Estimates, from a fitted model

# ML-estimated bandgap [eV]; ML-estimated shear modulus μ [gigapascals]
potassium rubidium gadolinium sulfide (K0.5Rb0.5GdS2) 3.72 27
sodium tin arsenide (NaSn3As3) (space group Pmc21) 1.01 16
Cd0.41Zn0.59O 2.72 34
Ba2LuO6Ta 4.54 90
scandium aluminum fluoride (Sc0.95Al0.05F3) 9.23 44
K0.06Na0.94AgZnS2 (space group P-3m1) 2.38 20
Mn0.14TePb0.86 0.44 21
vanadium ytterbium oxide (V1.93Yb0.07O5) 2.13 36
CsRhO2 1.68 20
Nb2Sn0.25Si0.75Te4 0.24 32
cesium terbium telluride (CsTbTe2) 2.26 17
MnNiGe2N4 2.15 80
Bi0.69Sb1.31Te3 0.16 19
Pb2CdO2Br2 2.88 13
K3Zn3Bi3PdSe10 1.19 14
TiS1.74Se1.26 0.81 25
rubidium niobium lithium selenide (Rb2NbLiSe4) 2.40 7.0
Rb0.25Cs0.75Cd4Ga5S12 3.03 19
K2Cd2Te2.1Se0.9 2.02 11
silver sodium gallium oxide (Ag0.98Na0.02GaO2) 2.67 47
InCu0.2Ag0.8Se2 1.20 15
Eu2GeTe2S2 1.44 18
BiY2O5Na 3.38 46
KLu0.1La0.9TiO4 4.04 56
Pr0.6Ce2.4Fe0.1Ga1.6S7 1.81 30
Cu2HgGeS3.56Se0.44 1.32 27
TiH4SO3 2.93 14
calcium hafnium silver selenide (Ca3Hf2Ag2Se8) 1.69 24
lead strontium sulfide (Pb0.77Sr0.23S) 1.25 29
CeS3C 2.40 22
Na4Ta3Se15 1.62 10
Cs3Bi0.15Sb1.85I9 1.95 6.6